Surrogate-model predictions

ML-estimated r2SCAN+rVV10 predicts that the Ni<sub>2</sub>In<sub>3</sub>(01-11) (P-3m1)/InSb(100) (F-43m) interface (remark: this method failed a lab check: work of separation) has a work of separation of 1.51 J/m².
ML-estimated r2SCAN+rVV10 gives the Zr<sub>9</sub>S<sub>2</sub>(001) (I4<sub>1</sub>/amd)/Os(0001) (P6<sub>3</sub>/mmc) interface a work of separation of 4.67 J/m².